Approximate values: calculated results with some random noise added.

If approximate hybrid DFT (HSE06) is used for a complex of a S-on-As substitution and an In-on-Ga substitution in ZB gallium arsenide, the resulting binding energy (positive if they attract) (between neutral defects) is about -0.1 eV.
The approximate hybrid DFT (HSE06) functional places the transition level above valence band (-1/-2) for a tungsten divacancy in 2H-tungsten diselenide (remark: the host may rearrange around v_W–v_W(-1)) at 0.38 eV.
In approximate DFT (r2SCAN), the transition level above valence band (0/-1) associated with a complex of a Ga-on-Si substitution and a C-on-Si substitution in α-quartz silica is 1.58 eV.
We report the approximate LDA (VASP, on a learned potential's structure, relaxed ang: 5) segregation energy per defect for a Σ5(210) grain boundary in Mo with vacancies at both the loose and tight sites as about -2.86 eV.
The predicted upper bound on the migration barrier (in all three dimensions) for migration of the N_O–V_O pair in hafnium oxide (Pca2_1, orthorhombic, polar orthorhombic, +1 charge state), using approximate DFT (r2SCAN), is 1.50 eV.
The electron barrier for an Os(0001)/TiO2-ended SrTiO3(001) (cubic perovskite type) stack, according to approximate r2SCAN+rVV10 with HSE06 band edges, is 0.6 eV.
Q: What is the approximate hybrid DFT (HSE06) top of the highest hop in which the guest moves for migration of the Ta_Sn–V_Sn pair in tin dioxide (P4_2/mnm, tetragonal, rutile, -3 charge state)? A: about 3.21 eV.
Note that the approximate r2SCAN (VASP, unrelaxed, k points: 4) shift of the electron barrier for the Al-for-Si substitution in layer 5 of a-Ti0.33(Si,Ge)0.67/Si0.5Ge0.5 interface sample 4 (site 1, NN: 1 Ge + 3 Si) is about 0.9 eV.
